Estimates, from a fitted model

ML-estimated polycrystalline Young's modulus [gigapascals]:
Al8O | 110
Hf0.74Zr0.26B2 | 538
AlTi6SiN4 | 310
Ba3In2N4 | 90
VNbFe2O8 (space group P42/mnm) | 160
Cu0.93Cd2.15In0.8742As0.0558Se4 | 48
Zr0.25Ti0.75C0.98 (space group Fm-3m) | 430
Ca0.31Nb0.69B2 (space group P6/mmm) | 460